monoclinic Cs8TiCd4Ge3O16 (space group P2/c) by ML-r2SCAN → hole mass 8 m_e
cubic Ba2CoTeO6 (space group Fm-3m) by ML-r²SCAN+U → hole mass 3.2 m_e
orthorhombic Cs3NiO3 (space group Pbca) by ML-r²SCAN+U+rVV10 → hole mass 21 m_e
Li6H4O (space group Cmcm) by ML-r2SCAN → hole mass 1.7 m_e
monoclinic C12H7Cl2NO6 (space group Pc) by ML-r²SCAN+rVV10 → hole mass 8 m_e
monoclinic Sc2F7 (space group P21/m) by ML-r²SCAN+rVV10 → hole mass 6 m_e
orthorhombic La2TiSiSb2O12 (space group Pmn21) by ML-r2SCAN → hole mass 5 m_e
monoclinic In7As5Te3 (space group Cc) by ML-r²SCAN+rVV10 → hole mass 0.5 m_e
monoclinic Gd(ClO3)3 (space group P21/c) by ML-r2SCAN → hole mass 11 m_e
monoclinic KNbO2F2 (space group P21/c) by ML-r2SCAN → hole mass 5 m_e
orthorhombic AcAlO3 (space group Pnma) by ML-r2SCAN → hole mass 2.0 m_e
monoclinic LiZnN (lithium zinc nitride) (space group P21/c) by ML-r2SCAN → hole mass 1.0 m_e
monoclinic SrAg2NiF6 (space group P21/c) by ML-r²SCAN+U → hole mass 12 m_e
monoclinic Ca3V2Si4O14 (space group C2/c) by ML-r²SCAN+U → hole mass 16 m_e
Co2GaF7 (space group P-1) by ML-r²SCAN+U → hole mass 34 m_e
orthorhombic TlNdAg2S3 (space group Pnma) by ML-HSE06 with spin-orbit coupling where it matters, averaged at 300 K, over all directions → mean hole mass in HSE06 0.9 mₑ